Read every value below as a machine-learned estimate of what the stated method would give, not as a calculation or measurement. Some random noise has been added.

Estimated HSE06 | a vanadium interstitial defect next to Cl substituting for As in CuAu-type GaInAs2 (ordered alloy structure) | pairing energy for neutral defects (energy cost of separating the pair) | 0.6 eV
Applied to a complex of Au on the Ga site and Ca on the In site (AuGa–CaIn) in CuAu-I ordered GaInAs2 (P-4m2, No. 115, ordered alloy structure), estimated HSE06 gives the binding energy of the complex (neutral defects, positive if bound) as about 0.3 eV.
Estimated HSE06 binding energy (positive if they attract) (between neutral defects) for the v<sub>O</sub>-Sb<sub>Si</sub> associate in zircon-type ZrSiO<sub>4</sub>: about 3.7 eV.
In the case of a single Na atom replacing W directly beside one Pd atom adsorbed on the sheet in monolayer tungsten disulfide, the neutral-pair binding energy (positive when the pair is more stable than its separate neutral parts) from estimated HSE06 is about 2.60 eV.
The estimated HSE06 value of the association energy (positive if bound) for neutral pair from neutral constituents for a vacancy of W next to Ru on W's site in 2H-WS2 (P63/mmc) is 0.6 eV.
We consider S-site P complexed with a S-site vacancy (PS–VS) in 2H-tungsten(IV) sulfide (P6_3/mmc), for which the estimated HSE06 E_b (positive = bound) for neutral pair from neutral constituents is 0.4 eV.
The estimated HSE06 number for the binding energy for neutral pair from neutral constituents (energy released on pairing) of a platinum–tellurium defect pair (Pt_Ge–Te_O) in tetragonal GeO₂ is 1.4 eV.
When Nbᵢ-Pdᵢ in HfO₂ (Pca2₁, No. 29) is treated with estimated HSE06, the E_bind (positive means attraction) for neutral pair from neutral constituents is 2.06 eV.
The estimated HSE06 number for the pairing energy for neutral defects (isolated defects minus complex) of the Sb_O–Ti_i complex in ceria (CeO2) is about 1.96 eV.
